Estimates, from a fitted model

For each compound: ML-estimated electronic permittivity; ML-estimated formation energy [eV/atom]; ML-estimated melting point [kelvin]; ML-estimated Young's modulus [GPa]; ML-estimated Debye temperature [kelvins]
BaCu3Sn4O12: 4.6 -1.79 1700 218 507
LiSrN: 5.5 -0.60 1300 76 372
Ba3Al2O7: 3.3 -3.20 1800 106 356
Ta0.1Nb1.9NiS5: 22 -1.00 1400 79 295
MnNb2Pb3O9: 6.0 -2.16 1500 130 326
Mg2MnAg2P2F18: 1.9 -2.84 710 48.9 316
KTe3: 13 -0.48 710 25.1 148
MgAgSn2O6 (Cmmm, #65): 4.5 -1.83 1600 182 447
Ba2HfZrN3.8Ge0.2: 6.8 -1.51 2000 131 316
P2Cl5: 3.4 -0.75 240 11.5 155
Na0.4Li1.6O (Fm-3m, #225): 2.6 -1.94 1400 132 793
Cs9Mg6NdBr3Cl21: 2.7 -2.34 910 26.0 189
LiSb3S8 (P21/c, #14): 8 -0.38 760 35.9 224
CuF: 3.4 -1.20 870 37.5 233
Al2FeSe4: 6.0 -0.89 1400 55 247
Te3P2 (C2/m, #12): 29 0.04 630 43.2 181
AgBaF3: 2.4 -2.89 1100 45.6 224
ScAuTe2: 12 -0.85 1300 51 165
Mg0.91Fe0.09O: 3.1 -2.94 2300 272 861
P2GeAg2 (I-42d, #122): 14 -0.05 1000 78 247
InFeF5: 2.2 -2.60 1200 71 337
Ca2Fe12Mg2O22: 5.3 -2.04 1700 186 573
Na0.1Cs0.9O1.87: 2.6 -1.00 710 17.4 146
NaNbSiS5: 6.4 -1.05 1100 45.9 279